Q: What does ML-hybrid DFT (HSE06) give for substitutional nitrogen on the oxygen site in B4Ba2O11Sc2 (C2/c) (remark: further charges may be stable)?
A: The (0/1−) defect level above the top of the valence band is 2.08 eV.

Task: estimate the ML-hybrid DFT (HSE06) result for substitutional molybdenum on the tantalum site in Bi7O18Ta3 (P1) (remark: further charges may be stable).
Answer: (0/1−) defect level above the top of the valence band 2.94 eV

Q: What does ML-hybrid DFT (HSE06) give for substitutional boron on the silicon site in ordered MgSiAs1.5P0.5 (C2) (remark: further charges may be stable)?
A: The (0/1−) defect level above the top of the valence band is 0.16 eV.

Task: estimate the ML-r2SCAN with HSE06 band edges result for substitutional zinc on the strontium site in AsP5Si2Sr5 (Pc) (remark: further charges may be stable).
Answer: (0/1−) defect level above the top of the valence band 1.50 eV

Task: estimate the ML-hybrid DFT (HSE06) result for substitutional nitrogen on the sulfur site in Ag2MgSSe3Si (Cm) (remark: further charges may be stable).
Answer: (0/1−) defect level above the top of the valence band 0.24 eV

Task: estimate the ML-r2SCAN with HSE06 band edges result for N on Sb's site in Zr2Pt2GaSb (I-42d) (remark: further charges may be stable).
Answer: (0/1−) defect level above the top of the valence band 0.59 eV

Task: estimate the ML-hybrid DFT (HSE06) result for a vacant silver site in Ag2CdHfS2Te2 (C2) (remark: further charges may be stable).
Answer: (0/1−) defect level above the top of the valence band 0.08 eV

Q: What does ML-r2SCAN with HSE06 band edges give for substitutional chromium on the gallium site in Ga2O3 (R-3c) (remark: further charges may be stable)?
A: The (0/1−) defect level above the top of the valence band is 5.06 eV.

Task: estimate the ML-r2SCAN with HSE06 band edges result for substitutional aluminum on the tin site in BiRbSn (C222_1) (remark: further charges may be stable).
Answer: (0/1−) defect level above the top of the valence band 0.41 eV

Task: estimate the ML-r2SCAN+rVV10 with HSE06 band edges result for substitutional antimony on the chromium site in CrO3 (P2_1/m) (remark: further charges may be stable).
Answer: (0/1−) defect level above the top of the valence band 2.23 eV

Q: What does ML-hybrid DFT (HSE06) give for a calcium interstitial in Ba2CaCrO6 (Fm-3m) (remark: further charges may be stable)?
A: The (0/1−) defect level above the top of the valence band is 1.86 eV.

Q: What does ML-r2SCAN with HSE06 band edges give for substitutional beryllium on the boron site in BCl2O3RbZn2 (R32) (remark: further charges may be stable)?
A: The (0/1−) defect level above the top of the valence band is 1.96 eV.

Task: estimate the ML-r2SCAN with HSE06 band edges result for substitutional tin on the arsenic site in AsNThZn (Pmmn) (remark: further charges may be stable).
Answer: (0/1−) defect level above the top of the valence band 0.29 eV

Task: estimate the ML-hybrid DFT (HSE06) result for substitutional nitrogen on the arsenic site in As2IrRhTi2 (Pm) (remark: further charges may be stable).
Answer: (0/1−) defect level above the top of the valence band 0.74 eV

Task: estimate the ML-hybrid DFT (HSE06) result for interstitial H in Y2WO6 (P212121) (remark: further charges may be stable).
Answer: (0/1−) defect level above the top of the valence band 4.56 eV

Q: What does ML-DD-RSH-CAM give for a vacant lithium site in BLiSSe (Cc) (remark: further charges may be stable)?
A: The (0/1−) defect level above the top of the valence band is 0.47 eV.

Task: estimate the ML-r2SCAN with HSE06 band edges result for substitutional arsenic on the selenium site in AgPt2Se4 (P2/m) (remark: further charges may be stable).
Answer: (0/1−) defect level above the top of the valence band 0.06 eV

Q: What does ML-r2SCAN with HSE06 band edges give for substitutional nitrogen on the sulfur site in ordered Mg0.5Cd0.25Zn0.25S (I-42m) (remark: further charges may be stable)?
A: The (0/1−) defect level above the top of the valence band is 1.06 eV.

Task: estimate the ML-hybrid DFT (HSE06) result for As on Sc's site in ScAl2F9 (P-3m1) (remark: further charges may be stable).
Answer: (0/1−) defect level above the top of the valence band 7.46 eV

Q: What does ML-r2SCAN+rVV10 with HSE06 band edges give for a vacant sulfur site in Na3S4V (P-42_1c) (remark: further charges may be stable)?
A: The (0/1−) defect level above the top of the valence band is 2.38 eV.

Q: What does ML-r2SCAN with HSE06 band edges give for a vacant selenium site in Cu3NbS2Se2 (Cmm2) (remark: further charges may be stable)?
A: The (0/1−) defect level above the top of the valence band is 2.18 eV.

Q: What does ML-r2SCAN+rVV10 with HSE06 band edges give for substitutional vanadium on the magnesium site in ordered Mg0.75Zn0.25Te (P-43m) (remark: further charges may be stable)?
A: The (0/1−) defect level above the top of the valence band is 2.82 eV.

Q: What does ML-r2SCAN with HSE06 band edges give for Mg on In's site in CaIn2O4 (Fd-3m) (remark: further charges may be stable)?
A: The (0/1−) defect level above the top of the valence band is 1.13 eV.

Q: What does ML-r2SCAN with HSE06 band edges give for substitutional lithium on the zinc site in Ag2PbS4Zn (I-4) (remark: further charges may be stable)?
A: The (0/1−) defect level above the top of the valence band is 0.04 eV.

Q: What does ML-hybrid DFT (HSE06) give for substitutional nitrogen on the oxygen site in Al4B6O15 (R3) (remark: further charges may be stable)?
A: The (0/1−) defect level above the top of the valence band is 3.24 eV.

Task: estimate the ML-hybrid DFT (HSE06) result for a phosphorus interstitial in Cs2GaKP2 (Ibam) (remark: further charges may be stable).
Answer: (0/1−) defect level above the top of the valence band 1.01 eV

Task: estimate the ML-r2SCAN with HSE06 band edges result for substitutional aluminum on the tin site in O8Sn3Ti (Immm) (remark: further charges may be stable).
Answer: (0/1−) defect level above the top of the valence band 0.70 eV

Q: What does ML-hybrid DFT (HSE06) give for substitutional carbon on the nitrogen site in Be2N2Sr (I4/mcm) (remark: further charges may be stable)?
A: The (0/1−) defect level above the top of the valence band is 1.81 eV.

Q: What does ML-DD-RSH-CAM give for a vacant silver site in AgInS5Zn3 (P1) (remark: further charges may be stable)?
A: The (0/1−) defect level above the top of the valence band is 0.31 eV.

Task: estimate the ML-hybrid DFT (HSE06) result for substitutional arsenic on the sulfur site in Li4P2S6 (P-3m1) (remark: further charges may be stable).
Answer: (0/1−) defect level above the top of the valence band 1.80 eV

Task: estimate the ML-r2SCAN+rVV10 with HSE06 band edges result for Nb on W's site in WSeS (P-6m2) (remark: further charges may be stable).
Answer: (0/1−) defect level above the top of the valence band 0.08 eV

Task: estimate the ML-r2SCAN with HSE06 band edges result for substitutional lithium on the strontium site in SiSr2 (Pnma) (remark: further charges may be stable).
Answer: (0/1−) defect level above the top of the valence band 0.01 eV